These calculated values have been blurred a little, so none is exact

* hafnon (HfSiO4), vacancy on the hafnium site paired with an extra, interstitial hydrogen atom: approximate HSE06 (remark: the host may rearrange around v_Hf–H_i(+1)) E_C − ε(+1/-1) 5.79 eV
* Ru [P63/mmc], fluorine migration by the interstitial mechanism, hcp: approximate r2SCAN migration energy (along [0 0 1]) 0.37 eV
* Hf0.5Zr0.5O2 in hafnia's polar orthorhombic form, with Hf and Zr in alternate (001) planes, complex of the N-on-O substitution and the N_O substitutional defect at nearest-neighbour separation: approximate HSE06 +3/+2 charge-state transition energy above the VBM 2.53 eV
* bulk hexagonal BN, interstitial H beside a missing B atom: approximate HSE06 (remark: v_B can rearrange into a lower defect) charge-neutral pair binding energy 5.69 eV
* α-Al2O3, C on O's site next to Cl on O's site: approximate HSE06 (remark: C_O–Cl_O(+4) may not be converged; the host may rearrange around C_O–Cl_O(+4)) energy released by the reaction C_O(+3) + Cl_O(+1) → C_O–Cl_O(+4) -0.6 eV
* ferroelectric orthorhombic HfO2, F on O's site next to a vacancy of O: approximate HSE06 binding energy associated with F_O(+1) + v_O(-2) → F_O–v_O(-1) 0.69 eV
* α-quartz SiO2, N substituting for O beside B replacing a Si atom: approximate HSE06 (remark: B_Si–N_O(+3) may not be converged; B_Si–N_O(+2) has rearranged away from the named sites; the host may rearrange around B_Si–N_O(+2); the host may rearrange around B_Si–N_O(+3)) transition level below conduction band (+3/+2) 7.53 eV
* zinc-blende CdTe, Cl on Te's site next to In on Cd's site: approximate HSE06 binding energy with the Fermi level at mid-gap -0.38 eV